Task: estimate the ML-r²SCAN result for ScRh3Sb in I4mm.
Answer: ε2 at 633 nm 26.1

Task: estimate the ML-r²SCAN result for tetragonal NiCrAg in P4/nmm.
Answer: ε2 at 633 nm 23.8

Task: estimate the ML-r²SCAN result for SrAgZnIn in F-43m.
Answer: ε2 at 633 nm 14.5

Task: estimate the ML-r²SCAN result for rhombohedral Sr₄Sc₈In₇Sn in R3.
Answer: ε2 at 633 nm 17.9

Task: estimate the ML-r²SCAN result for Sr2AgPd6Al in C2/m.
Answer: ε2 at 633 nm 19.1

Q: What does ML-r²SCAN give for orthorhombic CaLaPtCu in Amm2?
A: The ε2 at 633 nm is 11.4.

Q: What does ML-r2SCAN+rVV10 give for NaSc6BiPd5 in P-6?
A: The ε2 at 633 nm is 11.5.

Task: estimate the ML-r2SCAN+rVV10 result for Sr2InSnP in P21/m.
Answer: ε2 at 633 nm 12.1